Read every value below as a machine-learned estimate of what the stated method would give, not as a calculation or measurement. Some random noise has been added.

For the relaxed work of separation for the interface between Ni(111) and tetragonal zirconia-type ZrO₂(001) containing Ti at a coverage of 2/3 ML (remark: this method failed a lab check: a work of adhesion's change between two substrates), the ML-r2SCAN+rVV10 value is 2.96 J m-2.
As for Ni(001)/tetragonal zirconia-type ZrO₂(101) with an amount of O equivalent to 1/2 ML between film and substrate (remark: not checked against measurements), the impurity-modified work of separation with ML-r2SCAN comes out at about 0.7 J m-2.
Checked the ML-HSE06 total vacancy-dopant binding energy for a vacancy whose nearest neighbours include one Si and two Mg in diamond-cubic Ge (Fd-3m) (remark: all defects neutral) and got about 3.3 eV.
For interstitial Ta adjacent to a Se dopant on an O site in ordered Hf0.5Zr0.5O2 (Pc, an ordered alloy), the binding energy (positive if they attract) (between neutral defects) at the ML-HSE06 level of theory is 0.2 eV.
For the interstitial trapping energy (energy before capture minus energy after, neutral charge states throughout) of diamond-cubic germanium (Fd-3m) containing a single Mo interstitial attached to the Ga3V cluster, ML-HSE06 yields 2.58 eV.
The interface segregation energy obtained with ML-r2SCAN for the Nb interstitial at the interface between Zr₂Cu and Si(111) (remark: an idealized interface) is -1.4 eV.
The ML-HSE06 prediction for the association energy for neutral pair from neutral constituents (isolated defects minus complex) of the vacancy–In complex (VSi–InSi) in zircon-type HfSiO4 is 1.55 eV.
Density functional theory with ML-HSE06 puts the pair binding energy for neutral defects (isolated defects minus complex) for a vacancy of Zn next to vanadium on In's site in InGaZnO4 (P2/m, an ordered alloy) at 3.7 eV.
Going by ML-r2SCAN, the relaxed separation work (lower of the values for leaving the impurity on the film or on the substrate) for a film of Bi(0001) on Mo₂N(100) with 11.2 atoms/nm² of C at the interface (remark: not checked against measurements) should be 0.0 J m-2.
ML-HSE06 complex binding energy (neutral pair from neutral constituents, energy cost of separating the pair) for a manganese–carbon defect pair (Mn_Si–C_i) in zinc-blende Si0.5Ge0.5 (alloy with ordered site occupancy): about 2.60 eV.
The ML-r2SCAN number for the bulk-to-interface transfer energy (dopant energy at the best interface site minus that in the semiconductor) of substitutional S on the Si site at the interface that Si(111) forms with TiGe₂ (remark: an idealized interface) is -1.77 eV.
